Note: every value here is a machine-learned estimate of the named method's result; none was calculated or measured. Some random noise has been added.

Q: What is the ML-estimated r2SCAN film-substrate work of separation (including relaxation, with the impurity remaining on the surface where it is more stable) for Hf(0001) on ZrO2(210) (polar orthorhombic hafnia structure) with 3.4e14 atoms/cm² of Cl between them (remark: not checked against measurements)? A: 0.98 J/m².
For Ru(0001) on CrB-type TaB(111) with a sheet density of 1.1e15 S atoms per cm² trapped beneath the film (remark: not checked against measurements), the ML-estimated r2SCAN separation energy per unit area (after relaxation, impurity kept on the side that minimizes the energy) is about 1.7 J/m2.
We consider Ag(111)/TaN(10-11) (ε-TaN structure) with an amount of B equivalent to 1.05 ML between film and substrate (remark: not checked against measurements), for which the ML-estimated r2SCAN relaxed work of separation (impurity left on the energetically preferred surface) is about 0.96 J/m2.
If you need the relaxed interfacial work of separation for a film of Ag(001) on rock salt-type VC(001) with O at 0.20 monolayer coverage at the interface (remark: this method has passed no lab check, and failed one on pairs that react), ML-estimated r2SCAN+rVV10 gives 1.2 J/m².
Q: What is the ML-estimated r2SCAN+rVV10 work of separation for the interface between Sn(100) and matlockite-type LaOBr(001) containing Cl impurities at 2.9e14 cm⁻² (remark: this method failed a lab check: a work of adhesion's change between two substrates)? A: 0.5 J/m².
